Estimates, from a fitted model

For each compound: ML-estimated band gap [electron-volts]; ML-estimated modulus of compression [gigapascals]
YAgGeSe4: 1.73 42.3
TiVTe0.0196Se0.0084O3: 0.14 195
SrHg2Ta2O7: 2.98 110
K3Ga3Ge7O20: 4.95 78
V0.9P0.1Ag2I3O11: 2.44 37.8
Cd0.91Hg0.09Te: 1.15 40.6
Al0.44In0.56N: 2.57 163
Ca2BaCl2O2: 5.75 57
Si0.63Sn0.37 [Fd-3m]: 0.82 72
Zn3Te2Se: 2.21 57
Ti5As4O20: 3.43 70
CuAl0.89Ga0.11O2: 3.34 190
Nb2Ag2Y2S11: 1.56 62
Rb2SiCl6: 5.44 12.9
AgZnAs: 0.43 75
CuFe0.97Mn0.03O2: 1.30 151
Ta0.3V0.7S2: 0.51 50
SbRuS: 0.95 129
Ga4C3N4: 3.37 141
CuNaSe4: 1.29 27.3
Ba0.9978Ca0.0022S: 3.83 47.4
Cs3ZnHg6AsS11: 2.14 30.2
Al0.99P0.99Te0.01Cd0.01: 2.46 89
HgK2Se4Si [I-42m]: 2.50 22.5